Rough figures, taken from calculations and perturbed at random

When the F_O-Nb_Hf pair in monoclinic HfO2 [P21/c] is calculated with approximate HSE06 (remark: some electrons of F_O–Nb_Hf(-3) may be the host's own), the 0/-3 level relative to the VBM is 6.01 eV.